Machine-learning estimates, not calculations

{"formula": "tetragonal MoO2(100)/Cu3Au-type PaIr3(110) interface", "xc": "surrogate r²SCAN+rVV10", "W_sep [J/m2]": 2.26}
{"formula": "Cmcm YSi(010) on P63/mmc YSF(0001)", "xc": "surrogate r²SCAN+rVV10", "remark": "this method failed a lab check: work of separation", "W_sep [J/m2]": 1.12}
{"formula": "cubic SrHg(100)/hexagonal NbN(10-11) interface", "xc": "surrogate r²SCAN+rVV10", "W_sep [J/m2]": 2.18}
{"formula": "Pbam Ti9Se2(010) on Pnma TiSi(210)", "xc": "surrogate r²SCAN+rVV10", "W_sep [J/m2]": 2.33}
{"formula": "La(001) on B2O3(01−11) (trigonal boria structure)", "xc": "surrogate r²SCAN+rVV10", "remark": "this method failed a lab check: a work of adhesion's change between two substrates", "W_sep [J/m2]": 0.86}
{"formula": "tetragonal CuGaSe2(110)/perovskite NdRhO3(100) interface", "xc": "surrogate r²SCAN+rVV10", "W_sep [J/m2]": 1.36}
{"formula": "hexagonal Re(0001)/hexagonal TaB2(10-11) interface", "xc": "surrogate r²SCAN+rVV10", "W_sep [J/m2]": 4.11}
{"formula": "Fd-3m ZrMo2(111) on I4/mcm V5Si3(101)", "xc": "surrogate r²SCAN+rVV10", "W_sep [J/m2]": 5.31}